Calculated results with some random noise added

* wurtzite GaN, In on Ga's site next to a vacancy of Ga: approximate HSE06 (remark: In_Ga–v_Ga can rearrange into a lower defect) location of ε(-1/-2) above the valence band edge 1.99 eV
* InGaZnO4 (P2/m), single W atom replacing In paired with a single Zn vacancy at nearest-neighbour distance, an ordered alloy: approximate HSE06 transition level for +1/0 relative to the VBM 2.63 eV
* wurtzite AlN (P63mc), Be_Al-V_Al complex: approximate HSE06 (remark: Be_Al–v_Al can rearrange into a lower defect) ε(-2/-3) above the valence band maximum 2.19 eV
* α-Al2O3 (R-3c), C on the O sublattice and the Cu_i defect side by side: approximate HSE06 (remark: a level of C_O–Cu_i may be missing) thermodynamic 0/-1 level above the valence band 4.62 eV